## C5Nb4Pb2Sc2(20-23) slab in #164
ML-r2SCAN results
work function Φ: 3.8 eV

## AcBa2O3ScSn(101) slab in #129
ML-r2SCAN results
work function Φ: 2.2 eV

## LaPd6Ti(113) slab in #123
ML-r2SCAN results
work function Φ: 3.9 eV

## HgTe2(01-12) slab in #164
ML-r2SCAN+D4 results
work function Φ: 4.7 eV

## BiGa4Te5(01-18) slab in #160
ML-r2SCAN+rVV10 results
work function Φ: 4.5 eV

## GaHf2Si2Te(110) slab in #63
ML-r2SCAN+rVV10 results
work function Φ: 4.4 eV

## Nb3O20Ru7(111) slab in #59
ML-r2SCAN results
work function Φ: 5.3 eV

## Mg2Sn3N4 in C2/m, (201) surface
ML-r2SCAN results
work function Φ: 4.2 eV

## Ag3GeMg2(010) slab in #65
ML-r2SCAN results
work function Φ: 4.2 eV

## Si3U(211) slab in #221
ML-r2SCAN results
work function Φ: 3.8 eV

## CuNi(101) slab in #51
ML-r2SCAN results
work function Φ: 4.8 eV

## Ba4Bi7Li4Sb2(001) slab in #99
ML-r2SCAN+rVV10 results
work function Φ: 3.0 eV

## CoMoP2(10-10) slab in #194
ML-r2SCAN results
work function Φ: 5.0 eV

## B8Mg9Pa4(201) slab in #65
ML-r2SCAN results
work function Φ: 3.4 eV

## Ge6La4Ru7(100) slab in #229
ML-LDA results
work function Φ: 3.2 eV

## In3S2(10-2) slab in #14
ML-r2SCAN+rVV10 results
work function Φ: 4.3 eV

## ZrRu2 in P63/mmc, (11-20) surface
ML-r2SCAN+rVV10 results
work function Φ: 4.3 eV

## Ag6Cd5Ga3(100) slab in #71
ML-r2SCAN results
work function Φ: 4.3 eV

## Eu4FeInO(010) slab in #26
ML-r2SCAN results
work function Φ: 2.5 eV

## MnSn(010) slab in #62
ML-r2SCAN results
work function Φ: 4.3 eV

## Ir2La5(11-1) slab in #15
ML-r2SCAN results
work function Φ: 2.6 eV

## Au2Re5WY(010) slab in #63
ML-r2SCAN results
work function Φ: 4.3 eV

## CeGaMo2N(130) slab in #63
ML-r2SCAN results
work function Φ: 3.6 eV

## Ga2Mn5V(103) slab in #139
ML-r2SCAN results
work function Φ: 4.1 eV